Crystal  Symmetry  System  Method  Result
Co2 Mg1 Zn6  Immm, No. 71  -  ML-r2SCAN meta-GGA  least unscreened plasma energy over polarisations 3.69 eV
Co1 Hf1 In1 Pd1  F-43m, No. 216  -  ML-r2SCAN meta-GGA  colour CIELAB (L*) 72.4
Co2 Na3 O12 P3  R-3, No. 148  calculated at 300 K  ML-r2SCAN+U  median speed (heat carriers) 3.04 km/s
Cu2GeSeTe2  Cmc21  (110) surface, from the bulk band edges  ML-r2SCAN meta-GGA  electron affinity 4.71 eV